Machine-learning estimates for known or invented materials (not calculations)

Q: What does ML-DD-RSH-CAM with spin-orbit coupling give for LiBaScF6 (space group P-31c)?
A: The estimated VBM–CBM gap is 11.26 eV.

Task: estimate the ML-HSE06 result for Cr1 Mo3 O12 (space group No. 1).
Answer: estimated VBM–CBM gap 2.98 eV

Task: estimate the ML-HSE06 result for Co1 Cs2 Ga1 S7 Si1 Zn1 (space group No. 3).
Answer: estimated VBM–CBM gap 2.38 eV

Task: estimate the ML-HSE06 result for Ag1 F1 Te1 (space group No. 10).
Answer: estimated VBM–CBM gap 0.00 eV

Q: What does ML-HSE06 give for Ag1 Cu1 K4 Sb2 (space group No. 12)?
A: The estimated VBM–CBM gap is 1.75 eV.

Task: estimate the ML-HSE06 result for As1 Mg1 S1 Sc1 (space group No. 33).
Answer: estimated VBM–CBM gap 1.47 eV

Task: estimate the ML-HSE06 result for Ca1 Mg1 Si1 (space group No. 62).
Answer: estimated VBM–CBM gap 0.27 eV

Task: estimate the ML-HSE06 result for Be8 Cu16 Ru1 S8 Se24 Si7 (space group No. 1).
Answer: estimated VBM–CBM gap 1.57 eV

Task: estimate the ML-HSE06 result for Fe1 Ge2 Ir1 Mo2 (space group No. 6).
Answer: estimated VBM–CBM gap 0.05 eV

Task: estimate the ML-HSE06 result for Cu1 O7 Sr1 V2 (space group No. 14).
Answer: estimated VBM–CBM gap 3.78 eV

Q: What does ML-DD-RSH-CAM with spin-orbit coupling give for NaBSeO5 (space group C2/c)?
A: The estimated VBM–CBM gap is 6.17 eV.

Q: What does ML-HSE06 give for BaCa3TiP4 (space group P-43n)?
A: The estimated VBM–CBM gap is 2.08 eV.

Q: What does ML-HSE06 give for GeI2Br (space group C2/m)?
A: The estimated VBM–CBM gap is 2.92 eV.

Q: What does ML-HSE06 give for F3 Ga1 O6 (space group No. 5)?
A: The estimated VBM–CBM gap is 4.08 eV.

Task: estimate the ML-G0W0 with spin-orbit coupling result for Ca1 Nb2 O9 Sr3 (space group No. 164).
Answer: estimated VBM–CBM gap 4.78 eV

Task: estimate the ML-HSE06 result for Br1 Cl3 Cs4 (space group No. 221).
Answer: estimated VBM–CBM gap 5.93 eV